Estimates, from a fitted model

Columns: ML-estimated bulk modulus [GPa]; ML-estimated volume per atom [Å³]
Ce2S7Zr2, 75, 22.1
LaMn0.73Ga0.27O3, 150, 12.14
F13K3RbSb3, 21, 17.70
Ba3O4, 69, 19.54
BaAgO2, 80, 16.95
Br7Cs2CuHgRb, 14, 35.1
Cu0.9Sb0.1, 120, 12.89
Ni59Pd41, 180, 12.64
Ge0.33Sn0.67O2, 220, 11.00
Hf2.86Ge0.45N3.55, 240, 11.71
GdO2, 160, 13.23
CdO6Ti2Zn, 170, 11.14
Al0.8188Pd0.0712B2, 180, 8.70
O4ReW, 250, 11.18
Co3I2O8, 61, 13.59
Mn3Al2(GeO4)3, 170, 10.37
Mo3Sb4.33Te2.67, 100, 23.1
CaO2, 110, 12.15
Sr2CrRe0.92Mo0.08O6, 170, 11.95
Cr2GeNi, 150, 12.25
Mg0.89Fe0.11O, 160, 9.55
O6ReSr2W, 180, 12.83
Ag2C12Ga12Ge5Yb2, 110, 14.57
AsFeS4, 35, 20.1
Al2BaGd2O7, 160, 12.27
Ge(Ta3Se4)2, 100, 20.2
CaCdO6Si2, 110, 11.87
Ba4CoO6, 79, 17.35
NiH0.92F0.08, 160, 6.94
K0.2Cs2.8LaN18, 21, 18.59
CaO7P2Sr, 72, 13.26
Al2CuTm3, 72, 21.9